# Learned estimates of DFT results for materials that may not exist

[ML-r²SCAN with HSE06's shift] 43.3Al2O3-23.3K2O-21.7SiO2-11.7SrO glass (mol%) (remark: a learned potential made the glass; this method failed a lab check): predicted Tauc gap = 5.2 eV